Machine-learning estimates, not calculations

Cmce CoGe2(201) on P63/mmc V2AlC(0001) by ML-predicted r2SCAN+rVV10 => work of separation 4.33 J/m^2